K$_3$LaS$_3$ (#148)
functional: ML-r2SCAN
total (electronic + ionic) dielectric constant: 8.7